Machine-learning estimates, not calculations

crystal, functional, remark, work of separation [J/m²]
P6222 TaGe2(10-10) on P2/c MgWO4(010), surrogate r2SCAN+rVV10, this method failed a lab check: work of separation, 1.2
Rh(001) on a rock salt-structured TaN(001) substrate, surrogate r2SCAN+rVV10, "this method has passed no lab check, and failed one on pairs that react", 4.4
tetragonal WB(001) with a fluorite-type PtIn₂(111) overlayer, surrogate r2SCAN+rVV10, -, 2
Fe(110) on Li-ended LiAlO2(101) (γ-LiAlO2 structure), surrogate r2SCAN+rVV10, this method failed a lab check: a work of adhesion's change between two substrates, 1
antifluorite Mg₂Si(110) with a cubic PbSe(100) overlayer, surrogate r2SCAN+rVV10, -, 1.1
cubic BaZrO₃(100) with a tetragonal FeGa₃(001) overlayer, surrogate r2SCAN+rVV10, -, 1.3
P63/mmc Sr(0001) on Pm-3m LaZn(110), surrogate r2SCAN+rVV10, -, 1.1
orthorhombic PtSi(011) with a bcc Mo(110) overlayer, surrogate r2SCAN+rVV10, -, 3.7
trigonal MgBe₂N₂(0001) with a monoclinic Ta₆S(100) overlayer, surrogate r2SCAN+rVV10, this method failed a lab check: work of separation, 1.9
cubic BeS(111)A with a rhombohedral CrGeTe₃(0001) overlayer, surrogate r2SCAN+rVV10, -, 0.4
trigonal Ta₂C(101̄0) with a tetragonal Ta₃B₂(100) overlayer, surrogate r2SCAN+rVV10, -, 5.7
tetragonal TaTe₄(100) with a cubic ErSb(100) overlayer, surrogate r2SCAN+rVV10, -, 0.5
cubic LaPt₂(110) with a CsCl-type NdCd(110) overlayer, surrogate r2SCAN+rVV10, -, 2.8
trigonal Cs₂PtC₂(101̄0) with a cubic LaMg(110) overlayer, surrogate r2SCAN+rVV10, this method failed a lab check: work of separation, 0.3
X₁-La₂SiO₅(101̄) with a cubic LuPd(100) overlayer, surrogate r2SCAN+rVV10, this method failed a lab check: work of separation, 1.3
monoclinic In₂Ge₂O₇(111) with a monoclinic Nb₆C₅(110) overlayer, surrogate r2SCAN+rVV10, this method failed a lab check: work of separation, 2.8